Within ML-DFT-r2SCAN, MgSc2ZrO6 (F-43m) is found to have a bulk modulus B0 of 164 GPa.
Within ML-DFT-r2SCAN, Mn2Pd5Sc (#139) is found to have a bulk modulus B0 of 148 GPa.
Within ML-DFT-r2SCAN, Ca2PbSiN4 (I-42m) is found to have a bulk modulus B0 of 115 GPa.
Within ML-DFT-r2SCAN, AuBa2P2Se23Y15Zr (#143) is found to have a bulk modulus B0 of 55 GPa.